These calculated values have been blurred a little, so none is exact

{"compound": "bixbyite In2O3", "space_group": "Ia-3", "system": "Si_In substitution paired with substitutional Zn on the In sublattice", "method": "approximate HSE06", "+1/0 charge-state transition energy above the VBM [eV]": 1.2}
{"compound": "monoclinic HfO2", "system": "Si_Hf-W_Hf pair", "method": "approximate HSE06", "(+1/0) level measured from the valence band maximum [eV]": 4.06}
{"compound": "α-quartz SiO2", "system": "As_Si-B_Si pair", "method": "approximate HSE06", "reaction energy gain for As_Si(+1) + B_Si(0) → As_Si–B_Si(+1) [eV]": 0.44}
{"compound": "β-Ga2O3", "system": "Zr on the Ga site next to a H_i interstitial", "method": "approximate HSE06", "location of ε(+2/0) above the valence band edge [eV]": 3.94}
{"compound": "diamond cubic Si", "space_group": "Fd-3m", "system": "N interstitial next to the N_Si substitutional defect", "method": "approximate HSE06", "binding energy in the neutral charge state [eV]": 2.05}
{"compound": "wurtzite GaN", "system": "single Mn atom replacing Ga immediately neighbouring Sc at a site normally held by Ga", "method": "approximate HSE06", "transition level above valence band (+2/+1) [eV]": 0.46}
{"compound": "Al2O3", "system": "S in interstitial configuration in charge state -2, corundum", "method": "approximate r2SCAN", "activation energy for migration (in all three dimensions) [eV]": 2.09}
{"compound": "Hf0.5Zr0.5O2 in hafnia's polar orthorhombic form, with Hf and Zr in alternate (001) planes", "system": "interstitial H beside a W atom occupying a Hf site", "method": "approximate HSE06", "remark": "some electrons of W_Hf–H_i(-3) may be the host's own", "transition level above valence band (-2/-3) [eV]": 4.99}
{"compound": "monoclinic ZrO2", "system": "C_O substitutional defect and substitutional La on the Zr site on neighbouring sites", "method": "approximate HSE06", "association energy for C_O(-2) + La_Zr(-1) → C_O–La_Zr(-3) [eV]": -1.11}
{"compound": "4H-SiC", "system": "Al occupying one Si site with Si substituting for C as its nearest neighbour", "method": "approximate HSE06", "transition level above valence band (0/-1) [eV]": 0.98}
{"compound": "wurtzite AlN", "system": "first-neighbour pair formed by C substituting for N and a single Zr atom replacing Al", "method": "approximate HSE06", "binding energy (positive if they attract) (C_N(-1) + Zr_Al(0) → C_N–Zr_Al(-1)) [eV]": -0.12}